BaCaAg2Se2F2 in P4mm
functional: ML-HSE06
electronic permittivity: 5.04

Mg2Sc2CuSb3Te10 in Pm, #6
functional: ML-HSE06
electronic permittivity: 13.0

Ca2MgP2 in Cmc21, #36
functional: ML-HSE06
electronic permittivity: 6.91

C5H7N3O2S in P21/c, #14
functional: ML-r2SCAN and r2SCAN+rVV10
electronic permittivity: 2.97

RbLu(SO4)2 in P2/c, #13
functional: ML-HSE06
electronic permittivity: 2.49

Li3BiSe3 in R-3, #148
functional: ML-r2SCAN
electronic permittivity: 6.80

Sr2LaScO5 in P21212, #18
functional: ML-HSE06
electronic permittivity: 3.78

Ba3(O2)4 in Pmma, #51
functional: ML-HSE06
electronic permittivity: 3.00

B3AlS6 in Cmc21, #36
functional: ML-HSE06
electronic permittivity: 5.59

Al5As3Te3 in Pmm2, #25
functional: ML-r2SCAN and r2SCAN+rVV10
electronic permittivity: 7.90

Ca3Ga2Ge4O14 in C2, #5
functional: ML-r2SCAN
electronic permittivity: 3.32

ZrPbF6 in P2/c, #13
functional: ML-HSE06
electronic permittivity: 2.83

Sr2Lu2IrPb3O14 in R-3m, #166
functional: ML-r2SCAN
electronic permittivity by r2SCAN: 6.42

SrFeO2 in I-42d, #122
functional: ML-HSE06
electronic permittivity: 4.06

MgPdF6 in R-3, #148
functional: ML-HSE06
electronic permittivity: 2.65

Mg2ZnSe2S in Cmc21, #36
functional: ML-HSE06
electronic permittivity: 4.51

Ca2CrRe2O12 in P21, #4
functional: ML-r2SCAN
electronic permittivity by r2SCAN: 2.96

LaScAl2O6 in Pmc21
functional: ML-r2SCAN
electronic permittivity by r2SCAN: 4.23

Sr3N2 in Pnma, #62
functional: ML-r2SCAN
electronic permittivity by r2SCAN: 6.65

Sr4Ca2Hf3O10Se2 in P21/c, #14
functional: ML-r2SCAN
electronic permittivity by r2SCAN: 4.29

Ca6Dy2Ta3BiO18 in P-1, #2
functional: ML-r2SCAN
electronic permittivity by r2SCAN: 4.39

CdCo2O4 in Fd-3m
functional: ML-HSE06
electronic permittivity: 5.45

CsCdPdF5 in Imma, #74
functional: ML-r2SCAN
electronic permittivity: 2.70

Ca2MgTi6Ni3O18 in C2/m, #12
functional: ML-r2SCAN
electronic permittivity by r2SCAN: 4.91

Ba3ScCl3F6 in P63/m, #176
functional: ML-HSE06
electronic permittivity: 2.68

Cs3La3As4Se12 in P63/mmc, #194
functional: ML-r2SCAN+U and HSE06
electronic permittivity: 6.01

Nb8B8O31S in Cm, #8
functional: ML-r2SCANh
electronic permittivity: 4.64

Ba3Mg2O4F2 in I4/mmm, #139
functional: ML-r2SCAN and HSE06
electronic permittivity: 3.20

Y3AlSe6 in Cmc21, #36
functional: ML-r2SCAN+U and PBEsol+U
electronic permittivity: 7.00

BiMgSiS4 in P4/nnc, #126
functional: ML-r2SCAN
electronic permittivity: 5.72

Sr2SiTe2S2 in P21/m, #11
functional: ML-r2SCAN and r2SCAN+rVV10
electronic permittivity: 5.83

BaCo2(AsO4)2 in P-3
functional: ML-HSE06
electronic permittivity: 2.81